crystal & theory & remark & conduction band offset ΔEc (positive if lower in the first layer) [eV] \\
\hline
Al0.9375Ga0.0625N/In0.375Ga0.625N on GaN(0001) & ML-HSE06 + SOC & this method failed a lab check & -1.6 \\
In0.3125Ga0.6875P–GaP heterointerface, strained to Al0.5625Ga0.4375P (001) & ML-HSE06 + SOC & this method failed a lab check & 0.0 \\
In0.375Al0.625P–Zn0.5625Mg0.4375S0.75Se0.25 heterointerface, strained to GaAs (001) & ML-HSE06 + SOC & this method failed a lab check & 0.2 \\
In0.25Ga0.75As/GaP0.25Sb0.75 on InP(001) & ML-HSE06 + SOC & this method failed a lab check & 0.7 \\
Al0.125Ga0.875Sb–AlSb heterointerface, strained to AlSb (001) & ML-HSE06 + SOC & this method failed a lab check & 0.5 \\
In0.375Ga0.625As–AlAs0.5625Sb0.4375 heterointerface, strained to InP (001) & ML-HSE06 + SOC & this method failed a lab check & 0.8 \\
Al0.0625Ga0.9375As0.1875Sb0.8125/Al0.5625Ga0.4375As0.375Sb0.625 on In0.25Al0.75As(001) & ML-HSE06 + SOC & this method failed a lab check & 0.1 \\
In0.0625Al0.9375Sb–In0.8125Al0.1875As0.125P0.875 heterointerface, strained to AlAs0.25Sb0.75 (001) & ML-HSE06 + SOC & this method failed a lab check & -0.7 \\
AlAs/In0.9375Al0.0625P on InP(001) & ML-HSE06 + SOC & this method failed a lab check & -0.2 \\
Si0.0625Ge0.9375–In0.1875Al0.5Ga0.3125P heterointerface, strained to AlAs (110) & ML-HSE06 + SOC & this method failed a lab check & 0.1 \\
Si0.0625Ge0.9375–In0.125Al0.75Ga0.125P0.8125Sb0.1875 heterointerface, strained to GaAs (001) & ML-HSE06 + SOC & this method failed a lab check & -0.1 \\
In0.5625Al0.4375P–AlAs0.3125P0.625Sb0.0625 heterointerface, strained to GaAs (110) & ML-HSE06 + SOC & this method failed a lab check & -0.2 \\
Sn–Zn0.625Cd0.375S0.8125Se0.1875 heterointerface, strained to ZnSe (110) & ML-HSE06 + SOC & this method failed a lab check & 0.0 \\
Al0.5625Ga0.4375Sb–In0.6875Al0.1875Ga0.125P heterointerface, strained to In0.8125Ga0.1875As (001) & ML-HSE06 + SOC & this method failed a lab check & -0.6 \\
AlAs–In0.4375Al0.5625As heterointerface, strained to GaSb (001) & ML-HSE06 + SOC & this method failed a lab check & -0.1 \\
GaAs0.875P0.125–GaAs heterointerface, strained to AlAs (001) & ML-HSE06 + SOC & this method failed a lab check & -0.1 \\
In0.0625Al0.125Ga0.8125As0.75P0.25/MgS on InP(001) & ML-HSE06 + SOC & this method failed a lab check & 0.7 \\
Zn0.3125Mg0.6875S0.625Se0.375–Si0.125Ge0.875 heterointerface, strained to Si (001) & ML-HSE06 + SOC & this method failed a lab check & -0.1 \\
Si0.59375Ge0.40625–GaAs heterointerface, strained to GaAs (001) & ML-HSE06 + SOC & this method failed a lab check & 0.3 \\
In0.25Ga0.75As0.3125Sb0.6875–AlSb heterointerface, strained to GaSb (001) & ML-HSE06 + SOC & this method failed a lab check & 0.8 \\
Hg0.5625Cd0.0625Mg0.375Te–In0.0625Ga0.9375Sb heterointerface, strained to GaSb (001) & ML-HSE06 + SOC & this method failed a lab check & 0.1 \\
In0.25Ga0.75As0.625P0.375–Al0.625Ga0.375As0.6875P0.3125 heterointerface, strained to In0.27Ga0.73As (110) & ML-HSE06 + SOC & this method failed a lab check & 0.4 \\
MgS0.75Se0.0625Te0.1875–In0.8125Al0.1875P heterointerface, strained to InP (001) & ML-HSE06 + SOC & this method failed a lab check & -0.6 \\
Al0.1875Ga0.8125As0.8125P0.1875/Zn0.3125Cd0.6875S on Zn0.625Cd0.375Se(001) & ML-HSE06 + SOC & this method failed a lab check & -0.4 \\
InAs0.9375Sb0.0625/InP on InP(001) & ML-HSE06 + SOC & this method failed a lab check & 0.5 \\
Al0.9375In0.0625P0.75Sb0.25–Al0.375Ga0.625P heterointerface, strained to GaAs (001) & ML-HSE06 + SOC & this method failed a lab check & 0.0 \\
In0.25Ga0.75Sb–GaAs0.125Sb0.875 heterointerface, strained to GaAs (001) & ML-HSE06 + SOC & this method failed a lab check & 0.2 \\
InP–In0.5625Al0.4375As heterointerface, strained to AlSb (001) & ML-HSE06 + SOC & this method failed a lab check & 0.1 \\
Cd0.0625Zn0.9375O–Al0.125Ga0.875N heterointerface, strained to ZnO (0001) & ML-HSE06 + SOC & this method failed a lab check & 0.6 \\
In0.875Ga0.125As–In0.75Al0.25As heterointerface, strained to In0.375Al0.625As (001) & ML-HSE06 + SOC & this method failed a lab check & 0.3 \\
In0.6875Al0.3125As0.6875P0.3125–In0.6875Ga0.3125P heterointerface, strained to InP (001) & ML-HSE06 + SOC & this method failed a lab check & 0.0 \\
Al0.5625Ga0.4375As0.625Sb0.375–In0.75Al0.25As0.875Sb0.125 heterointerface, strained to In0.3125Al0.6875As (110) & ML-HSE06 + SOC & this method failed a lab check & -0.6 \\